Properties predicted by machine learning for materials that may not exist (not calculations):

formula & space group & system & functional & remark & result \\
\hline
hexagonal YbAuIn & P-62m, no. 189 & - & ML-r²SCAN & - & mean interband ε2 from 800 to 2500 nm 41.9 \\
triclinic KAgH2RhF8 & P-1, no. 2 & - & ML-r²SCAN shifted to the HSE06 gap & - & onset of direct absorption at 10 per μm 2.04 eV \\
AlN(000-1)–NbIr interface & - & - & ML-r²SCAN with HSE06 band edges & this method failed a lab check & hole barrier 3.45 eV \\
ZnSnSe & Pmn21 & - & ML-r²SCAN+rVV10 shifted to the HSE06 gap & - & birefringence at 589 nm 0.77 \\
LiCa6Cu22 & Immm & - & ML-r²SCAN & - & hydrostatic bulk modulus 80 GPa \\
alpha-MgSO4 & - & Ni_{Mg} center & ML-r²SCAN with HSE06 band edges & further charges may be stable & transition level below conduction band (0/-1) 2.08 eV \\
rhombohedral Cs3Y3HfS8 & R-3m, no. 166 & - & ML-r²SCAN+rVV10 & - & hole mass (in the ab plane) 0.64 m_e \\
monoclinic WNb3 & C2/m, no. 12 & - & ML-r²SCAN & - & longitudinal sound speed 4.85 km/s \\